Estimated by a model fitted to DFT

When Cl on O's site next to Se on O's site in wurtzite BeO (P63mc) is calculated with ML-HSE06 hybrid DFT, the binding energy Eb (energy cost of separating the pair) for Cl(O)⁺¹ + Se(O)⁰ -> (Cl(O)–Se(O))⁺¹ is 0.24 eV.

We ran ML-predicted HSE06 hybrid DFT on H in an interstitial position paired with Si replacing Zn in GaInO4Zn (P2/m) (modeled as an ordered alloy) and found that its binding energy Eb (energy cost of separating the pair) for Si(Zn)⁺² + H(i)⁺¹ -> (Si(Zn)–H(i))⁺³ is -0.52 eV.

We ran ML-estimated HSE06 hybrid DFT on Ti replacing Hf paired with K replacing Hf in HfO4Zr (Pc) (modeled as an ordered alloy) and found that its binding energy Eb (energy cost of separating the pair) for EF at midgap is 0.58 eV.

When Cl in an interstitial position paired with C replacing O in bixbyite In2O3 is calculated with ML-estimated HSE06 hybrid DFT, the binding energy Eb (energy cost of separating the pair) for Fermi level at the host's own trapped hole's level is -2.68 eV.

We ran ML-predicted HSE06 hybrid DFT on Be in an interstitial position paired with a substitutional Br dopant in diamond cubic Si (Fd-3m) and found that its binding energy Eb (energy cost of separating the pair) for Br(Si)⁰ + Be(i)⁰ -> (Br(Si)–Be(i))⁰ is 1.17 eV.

When N replacing O paired with Al replacing Zn in wurtzite OZn is calculated with surrogate HSE06 hybrid DFT, the binding energy Eb (energy cost of separating the pair) for Al(Zn)⁺¹ + N(O)⁻¹ -> (Al(Zn)–N(O))⁰ is 0.85 eV.

We ran surrogate HSE06 hybrid DFT on Se on C's site next to interstitial H in 4H-SiC (P63mc) and found that its binding energy Eb (energy cost of separating the pair) for EF at the CBM is 0.52 eV.

When Fe in an interstitial position paired with Cu replacing Zr in monoclinic O2Zr is calculated with surrogate HSE06 hybrid DFT, the binding energy Eb (energy cost of separating the pair) for Cu(Zr)⁰ + Fe(i)⁺³ -> (Cu(Zr)–Fe(i))⁺³ is 1.13 eV.

We ran ML-predicted HSE06 hybrid DFT on Se replacing O paired with C replacing Ge in hexagonal GeO2 and found that its binding energy Eb (energy cost of separating the pair) for neutral defects is 0.99 eV.

When F on Te's site next to Ta on Zn's site in ZnTe (F-43m) is calculated with estimated HSE06 hybrid DFT, the binding energy Eb (energy cost of separating the pair) for F(Te)⁻¹ + Ta(Zn)⁺¹ -> (F(Te)–Ta(Zn))⁰ is 0.99 eV.

When S replacing O paired with Ge replacing Al in α-Al2O3 is calculated with ML-predicted HSE06 hybrid DFT, the binding energy Eb (energy cost of separating the pair) for neutral defects is 0.73 eV.

We ran surrogate HSE06 hybrid DFT on Mg replacing Sc paired with C replacing Sc in bixbyite O3Sc2 and found that its binding energy Eb (energy cost of separating the pair) for C(Sc)⁺¹ + Mg(Sc)⁰ -> (C(Sc)–Mg(Sc))⁺¹ is 0.94 eV.

When Fe replacing B paired with Al replacing B in BN (F-43m) is calculated with ML-predicted HSE06 hybrid DFT, the binding energy Eb (energy cost of separating the pair) for EF at the CBM is 0.1 eV.

We ran surrogate HSE06 hybrid DFT on Ni in an interstitial position paired with W replacing Cu in cuprite (Cu2O) and found that its binding energy Eb (energy cost of separating the pair) for W(Cu)⁻¹ + Ni(i)⁰ -> (W(Cu)–Ni(i))⁻¹ is 0.38 eV.

We ran ML-estimated HSE06 hybrid DFT on B on Hf's site next to O on Hf's site in monoclinic HfO2 (P21/c) and found that its binding energy Eb (energy cost of separating the pair) for B(Hf)⁻¹ + O(Hf)⁻⁴ -> (B(Hf)–O(Hf))⁻⁵ is 0.21 eV.

When vanadium in an interstitial position paired with I replacing Te in zincblende CdTe is calculated with surrogate HSE06 hybrid DFT, the binding energy Eb (energy cost of separating the pair) for I(Te)⁺¹ + vanadium(i)⁺¹ -> (I(Te)–vanadium(i))⁺² is -0.13 eV.

When Ga on O's site next to interstitial Li in α-quartz SiO2 (P3221) is calculated with ML-estimated HSE06 hybrid DFT, the binding energy Eb (energy cost of separating the pair) for neutral defects is 5.01 eV.

When Cu replacing Ga paired with Br replacing O in beta-Ga2O3 (C2/m) is calculated with ML-estimated HSE06 hybrid DFT, the binding energy Eb (energy cost of separating the pair) for Br(O)⁺¹ + Cu(Ga)⁰ -> (Br(O)–Cu(Ga))⁺¹ is 0.78 eV.

When Sn replacing Zr paired with F replacing O in O4SiZr (I41/amd) is calculated with surrogate HSE06 hybrid DFT, the binding energy Eb (energy cost of separating the pair) for F(O)⁺¹ + Sn(Zr)⁻² -> (F(O)–Sn(Zr))⁻¹ is 1.51 eV.

When a C interstitial paired with a substitutional Bi dopant in diamond (C) is calculated with surrogate HSE06 hybrid DFT, the binding energy Eb (energy cost of separating the pair) for Bi(C)⁰ + C(i)⁰ -> (Bi(C)–C(i))⁰ is 3.56 eV.

When Mo replacing Ga paired with In replacing Ga in zincblende GaP is calculated with ML-predicted HSE06 hybrid DFT, the binding energy Eb (energy cost of separating the pair) for In(Ga)⁰ + Mo(Ga)⁺² -> (In(Ga)–Mo(Ga))⁺² is 0.02 eV.

When a substitutional Bi dopant paired with a substitutional Au dopant in diamond-cubic Ge is calculated with surrogate HSE06 hybrid DFT, the binding energy Eb (energy cost of separating the pair) for Au(Ge)⁻² + Bi(Ge)⁺¹ -> (Au(Ge)–Bi(Ge))⁻¹ is 0.83 eV.

When interstitial Be next to interstitial Fe in 2H-WSe2 (P63/mmc) is calculated with ML-HSE06 hybrid DFT, the binding energy Eb (energy cost of separating the pair) for Be(i)⁺² + Fe(i)⁺¹ -> (Be(i)–Fe(i))⁺³ is -0.72 eV.

When Hf replacing Zn paired with B replacing Zn in zincblende SeZn (F-43m) is calculated with ML-predicted HSE06 hybrid DFT, the binding energy Eb (energy cost of separating the pair) for neutral defects is 0.47 eV.